Machine-learning estimates, not calculations

ML-HSE06 predicts that the 1NN complex of Ag substituting for Si with a single Se atom replacing Si in silicon has a binding energy associated with Ag_Si(0) + Se_Si(+2) → Ag_Si–Se_Si(+2) of 1.24 eV. ML-estimated HSE06 predicts that a complex of a Cr interstitial and a Li interstitial in wurtzite GaN has a defect-pair binding energy for Cr_i(0) + Li_i(+1) → Cr_i–Li_i(+1) of 0.43 eV. ML-estimated HSE06 gives the nearest-neighbour pair of interstitial O and substitutional W on the Ge site in rutile GeO2 [P42/mnm] an energy gain upon W_Ge(+1) + O_i(-2) → W_Ge–O_i(-1) of 1.72 eV. estimated HSE06 predicts that In substituting for Sc immediately neighbouring interstitial C in C-type Sc2O3 has a binding energy (positive if they attract) (In_Sc(-1) + C_i(-2) → In_Sc–C_i(-3)) of 0.14 eV. ML-HSE06 gives the Hf_In-Fe_i complex in bixbyite In2O3 [Ia-3] an energy lowering upon pairing, Hf_In(+1) + Fe_i(0) → Hf_In–Fe_i(+1) of 0.01 eV. ML-predicted HSE06 predicts that a complex of a Ga atom occupying a Sn site and Te substituting for O in rutile SnO2 has an energy lowering upon pairing, Ga_Sn(-1) + Te_O(+4) → Ga_Sn–Te_O(+3) of 3.07 eV. surrogate HSE06 gives interstitial Cr next to interstitial O in α-Ge a binding energy, neutral complex from neutral partners of 0.57 eV. estimated HSE06 gives Mo occupying one Hf site adjacent to one Mo atom in place of a host Hf atom in monoclinic HfO2 a binding energy associated with Mo_Hf(-3) + Mo_Hf(-1) → Mo_Hf–Mo_Hf(-4) of -0.19 eV. ML-predicted HSE06 gives the As_In-Fe_i pair in zinc-blende InP a binding energy for all-neutral constituents of 0.58 eV. ML-HSE06 predicts that the Ag-on-Si substitution and the S_O substitutional defect side by side in α-quartz SiO2 has a binding energy (positive if they attract) (between neutral defects) of 4.32 eV. ML-estimated HSE06 predicts that a nearest-neighbor pair of a Sb_Si substitution and Na on the Si site in SiGe, ordered as zinc blende (the real alloy is random) has a binding energy (attraction positive) for Na_Si(-2) + Sb_Si(+1) → Na_Si–Sb_Si(-1) of 0.56 eV. estimated HSE06 gives the Nb-on-Ca substitution and P at a site normally held by Ca on neighbouring sites in fluorite CaF2 a binding energy of the pair in charge state -2 of 2.18 eV. surrogate HSE06 gives a manganese atom at an interstitial site beside carbon at a zinc site in zinc-blende ZnSe [F-43m] a reaction energy gain for C_Zn(0) + Mn_i(0) → C_Zn–Mn_i(0) of 1.97 eV. ML-HSE06 gives W at a site normally held by Ga and the F_i defect on neighbouring sites in zinc-blende GaAs [F-43m] a fixed-charge binding energy for W_Ga(+1) + F_i(-1) → W_Ga–F_i(0) of 0.63 eV. ML-HSE06 gives a complex of Be on the Si sublattice and the N-on-C substitution at nearest-neighbour separation in 3C-SiC [F-43m] a stabilization energy of the pair in Be_Si(-1) + N_C(+1) → Be_Si–N_C(0) of 1.17 eV. surrogate HSE06 gives a complex of a single Na atom replacing Al and the Co_i defect at nearest-neighbour separation in wurtzite AlN [P63mc] a charge-neutral pair binding energy of 6.11 eV. estimated HSE06 gives one Al atom in place of a host Ga atom immediately neighbouring substitutional Be on the Ga site in zinc-blende GaSb a stabilization energy of the pair in Al_Ga(0) + Be_Ga(-1) → Al_Ga–Be_Ga(-1) of -0.02 eV. ML-HSE06 predicts that the Be_Al substitutional defect immediately neighbouring an extra Ni atom between lattice sites in α-Al2O3 has a binding energy associated with Be_Al(0) + Ni_i(+3) → Be_Al–Ni_i(+3) of 1.4 eV. surrogate HSE06 gives the Be-on-Mo substitution with one Cu atom in an interstitial position as its nearest neighbour in 2H-MoS2 [P63/mmc] an association energy for Be_Mo(-3) + Cu_i(+1) → Be_Mo–Cu_i(-2) of 1.97 eV. ML-predicted HSE06 gives a nearest-neighbor pair of a fluorine interstitial and indium on the cadmium site in zinc-blende CdTe [F-43m] a binding energy evaluated at the conduction band's bottom of 0.43 eV. ML-estimated HSE06 gives Ga in place of one N atom paired with La in place of one Si atom in β-Si3N4 [P63/m] a stabilization energy of the pair in Ga_N(+1) + La_Si(0) → Ga_N–La_Si(+1) of 3 eV. ML-estimated HSE06 predicts that the Ti_Cu substitutional defect and one Ta atom in place of a host Cu atom on neighbouring sites in cuprite Cu2O has a binding energy of the +2 complex of -0.21 eV. ML-HSE06 predicts that a N_O substitution beside Ba at an Y site in cubic Y2O3 [Ia-3] has a binding energy with pair and constituents neutral of 1.55 eV. estimated HSE06 predicts that Mn on Zn's site next to interstitial Cr in zinc-blende ZnS has a neutral-state association energy of 0.81 eV. ML-estimated HSE06 gives one Re atom in place of a host B atom paired with substitutional Ta on the B site at nearest-neighbour distance in cubic BN an energy gain upon Re_B(0) + Ta_B(0) → Re_B–Ta_B(0) of 2.09 eV. ML-estimated HSE06 gives the N_O substitutional defect immediately neighbouring the Ag_Zr substitutional defect in monoclinic ZrO2 a pair binding energy for a Fermi level at the host's own trapped hole's level of 1.87 eV. ML-HSE06 predicts that the 1NN complex of an interstitial Be atom with interstitial N in hexagonal La2O3 has a binding energy (attraction positive) for Be_i(+2) + N_i(-1) → Be_i–N_i(+1) of 0.99 eV. ML-predicted HSE06 gives a nearest-neighbor pair of a Cu_i interstitial and titanium in place of one magnesium atom in rock-salt MgO a binding energy of the pair in charge state 0 of 0.83 eV. ML-predicted HSE06 gives a single B atom replacing Al immediately neighbouring one Hf atom in place of a host La atom in rhombohedral LaAlO3 [R-3c] a binding energy (positive if they attract) (B_Al(+1) + Hf_La(+1) → B_Al–Hf_La(+2)) of 0.11 eV. estimated HSE06 predicts that the Ca_Si-Mg_Zr complex in ZrSiO4 [I41/amd] has a binding energy for Ca_Si(0) + Mg_Zr(-2) → Ca_Si–Mg_Zr(-2) of 1.07 eV. ML-estimated HSE06 gives Be on the C site paired with Be on the C site in cubic diamond (C) a binding energy (attraction positive) for Be_C(0) + Be_C(0) → Be_C–Be_C(0) of 4.23 eV. ML-estimated HSE06 predicts that substitutional La on the Sn sublattice beside Fe in place of one Sn atom in alpha-SnO [P4/nmm] has a binding energy (attraction positive) for Fe_Sn(0) + La_Sn(+1) → Fe_Sn–La_Sn(+1) of 0.3 eV.